# Values estimated by a neural network for possibly hypothetical materials

ML-r2SCAN+D4 run on YSBr (space group Pmmn), (001) surface finished: ionization potential = 7.20 eV